A fitted model's guesses (not simulated directly):

We ran ML-r2SCAN on amorphous Al25B16Co39Fe20 alloy (remark: a learned potential made the glass; the modulus is about 15% above a fully relaxed glass's) and found that its E is 167 GPa.

When amorphous Si68B26Al6 oxide is calculated with ML-r²SCAN+rVV10 (remark: a learned potential made the glass), the E is 53 GPa.

When amorphous Al71La29 oxynitride with 12% N is calculated with ML-r²SCAN+rVV10 (remark: a learned potential made the glass), the E is 115 GPa.

When a-Mg0.51Ga0.22Y0.14Al0.13O1.245 is calculated with ML-r²SCAN+rVV10 (remark: a learned potential made the glass), the E is 119 GPa.

When a-SiBOxNy (Si:B = 76:24, O:N = 17:83) is calculated with ML-r²SCAN+rVV10 (remark: a learned potential made the glass), the E is 215 GPa.

When amorphous Co37Fe30B33 is calculated with ML-r2SCAN (remark: a learned potential made the glass; the modulus is about 15% above a fully relaxed glass's), the E is 211 GPa.

When a-H39Zr61 (density 2.240 g/cm³) is calculated with ML-r²SCAN+rVV10 (remark: a learned potential made the glass), the E is 99 GPa.

We ran ML-r²SCAN+rVV10 on amorphous 44.8ZnO·40.2SnO2·8.6Ta2O5·6.3In2O3 (remark: a learned potential made the glass) and found that its E is 111 GPa.

When a-SiBaOxNy (Si:Ba = 67:33, O:N = 33:67) is calculated with ML-r²SCAN+rVV10 (remark: a learned potential made the glass), the E is 92 GPa.

We ran ML-r²SCAN+rVV10 on a-Si0.59B0.25Mg0.16O1.715 (remark: a learned potential made the glass) and found that its E is 59 GPa.

When amorphous P58B32Ni10 is calculated with ML-r2SCAN (remark: a learned potential made the glass; the modulus is about 15% above a fully relaxed glass's), the E is 102 GPa.

When a-Hf0.45Al0.35Si0.2O1.825 is calculated with ML-r²SCAN+rVV10 (remark: a learned potential made the glass), the E is 130 GPa.

When amorphous Ga9Te83Se8 is calculated with ML-r²SCAN+rVV10 (remark: a learned potential made the glass), the E is 20 GPa.

When amorphous Ba69P31 oxide is calculated with ML-r²SCAN+rVV10 (remark: a learned potential made the glass), the E is 40 GPa.

When a-Al0.41Si0.26B0.2Ti0.13O1.695 is calculated with ML-r²SCAN+rVV10 (remark: a learned potential made the glass), the E is 84 GPa.

When amorphous Sn49N29Ga22 oxide is calculated with ML-r²SCAN+rVV10 (remark: a learned potential made the glass), the E is 103 GPa.

When amorphous Si7Se60As33 is calculated with ML-r²SCAN+rVV10 (remark: a learned potential made the glass), the E is 14 GPa.

When a-Zn0.5In0.19Sn0.17Ga0.14O1.335 is calculated with ML-r²SCAN+rVV10 (remark: a learned potential made the glass), the E is 107 GPa.

When a-Ti0.42Hf0.31Zr0.27O2 is calculated with ML-r²SCAN+rVV10 (remark: a learned potential made the glass), the E is 135 GPa.

When amorphous In78Mg22 oxide is calculated with ML-r²SCAN+rVV10 (remark: a learned potential made the glass), the E is 112 GPa.

When a-Ba0.33Y0.31Ge0.22Hf0.14O1.515 is calculated with ML-r²SCAN+rVV10 (remark: a learned potential made the glass), the E is 70 GPa.

We ran ML-r²SCAN+rVV10 on amorphous Si44Y44Ca12 oxynitride with 5% N (remark: a learned potential made the glass) and found that its E is 95 GPa.

When a-S52Si9Te39 is calculated with ML-r²SCAN+rVV10 (remark: a learned potential made the glass), the E is 16 GPa.

We ran ML-r²SCAN+rVV10 on a-Zn0.52In0.48O1.24 (remark: a learned potential made the glass) and found that its E is 101 GPa.

When a-As15Lu29S56 is calculated with ML-r²SCAN+rVV10 (remark: a learned potential made the glass), the E is 48 GPa.

When amorphous Hf54Ti27Si12Al7 oxide is calculated with ML-r²SCAN+rVV10 (remark: a learned potential made the glass), the E is 130 GPa.

When a-P0.53Zn0.34Sn0.07Si0.06O1.925 is calculated with ML-r²SCAN+rVV10 (remark: a learned potential made the glass), the E is 60 GPa.

When a-Nb0.48Ta0.45Zr0.07O2.465 is calculated with ML-r²SCAN+rVV10 (remark: a learned potential made the glass), the E is 79 GPa.

We ran ML-r2SCAN on amorphous Cr6Fe84Nb5Sc5 alloy (remark: a learned potential made the glass; the modulus is about 15% above a fully relaxed glass's) and found that its E is 130 GPa.

When a-Ba0.76Ca0.14Si0.1O1.1 is calculated with ML-r²SCAN+rVV10 (remark: a learned potential made the glass), the E is 42 GPa.

When a-In0.53Bi0.47O1.5 is calculated with ML-r²SCAN+rVV10 (remark: a learned potential made the glass), the E is 63 GPa.

We ran ML-r²SCAN+rVV10 on amorphous H49W29Al10N12 at 2.577 g/cm³ (remark: a learned potential made the glass) and found that its E is 246 GPa.